A fitted model's guesses for known or invented materials (not calculations):

Re2 Ti1 [R-3m], (02-21) facet by ML-r²SCAN → E<sub>vac</sub> − E<sub>F</sub> 4.2 eV
Co1 Nb3 Np1 Pt16 [P-1], (100) facet by ML-r²SCAN → E<sub>vac</sub> − E<sub>F</sub> 4.9 eV